Estimates, from a fitted model

Columns: ML-estimated band gap [electron-volts]; ML-estimated volume per atom [Å³ per atom]; ML-estimated thermal conductivity [W m⁻¹ K⁻¹]
Ca$_3$Eu$_3$(Co$_3$O$_7$)$_2$ is 1.6, 11.76, 3.71
Ca$_4$LuFe$_3$O$_{10}$ is 2.2, 12.50, 4.02
Cd$_3$As$_{0.7}$P$_{0.3}$Cl$_3$ is 2.5, 26.3, 0.87
Ba$_{0.7}$Be$_{0.3}$Te is 2.5, 35.1, 1.17
Rb$_{0.16}$K$_{0.84}$SbS$_2$ is 1.9, 28.8, 1.08
BaFeBiCl is 0.39, 28.1, 1.43
Mg0.9Hg2.1P2 is 0.74, 21.5, 1.35
CuGa$_{0.69}$In$_{0.31}$Te$_2$ is 1.2, 27.7, 3.45
SiS$_{0.2}$O$_{1.8}$ is 7.0, 14.89, 4.94
BaBe$_2$Bi$_2$ is 0.30, 26.5, 3.86
RbBi(WO$_4$)$_2$ is 3.3, 14.53, 1.36
InGa3P4 is 2.2, 21.5, 19.4
Cu$_2$GeNiSe$_4$ is 1.1, 20.9, 2.06
AlGaHgSe4 is 2.3, 25.2, 1.06
cubic GaAs$_{0.89}$Bi$_{0.11}$ (No. 216) is 0.77, 23.4, 8.0
RbLaGeS4 is 3.4, 27.2, 1.05
C6H3YSe2 is 2.5, 15.15, 2.50
monoclinic TlAg$_3$Se$_2$ (No. 12) is 0.72, 22.9, 0.237
MgBe$_{2.97}$Ba$_{0.03}$Te$_4$ is 2.9, 24.9, 9.0
Ca$_5$ZrSc$_2$Sb$_2$O$_{15}$ is 4.0, 12.31, 2.95
K$_2$SrSiS$_4$ is 4.2, 25.9, 1.21
KNbCl6 is 2.8, 27.8, 0.90
Al$_{0.55}$In$_{0.45}$P is 2.3, 22.5, 18.2
In0.82Ga0.18N is 1.2, 14.59, 28.6